Formula, Symmetry, Functional, Localized surface plasmon resonance quality factor −ε1/ε2 at 633 nm
La2Sb3Sn3, #47, ML-r²SCAN+rVV10, 0.6